# ML estimates for materials that may not exist

Ca9Ti5Sn4N18 (C2/m), (001) surface by ML-r2SCAN+rVV10 => ionization potential 3.28 eV
Ag$_{2}$LaGaTe$_{4}$(100) surface (I$\bar{4}$2m) by ML-r²SCAN => ionization potential 5.26 eV
MgWTeO$_{6}$(001) surface (P2$_{1}$2$_{1}$2) by ML-r2SCAN+rVV10 => ionization potential 8.20 eV
SnGeAsP(10$\bar{1}$) surface (C2/m) by ML-r2SCAN+rVV10 => ionization potential 5.06 eV
BaBi$_{2}$Te$_{4}$(100) surface (Pnma) by ML-r2SCAN+rVV10 => ionization potential 4.63 eV
Mg$_{4}$ON$_{2}$(100) surface (Fd$\bar{3}$m) by ML-r²SCAN => ionization potential 3.89 eV
KGdBeHgN4 (Amm2), (001) surface by ML-r2SCAN+rVV10 => ionization potential 1.68 eV
KInHfTeSe6 (P312), (11-22) surface by ML-r2SCAN+rVV10 => ionization potential 5.27 eV
Ba$_{2}$TeS(11$\bar{2}$0) surface (R3m) by ML-r2SCAN+rVV10 => ionization potential 4.28 eV
Ca$_{4}$N$_{2}$BrF(010) surface (Pm) by ML-r²SCAN => ionization potential 3.14 eV
La$_{2}$SnS$_{5}$(120) surface (Pbam) by ML-r2SCAN+rVV10 => ionization potential 5.34 eV
Ca2SeS (P4/nmm), (001) surface by ML-r²SCAN => ionization potential 4.95 eV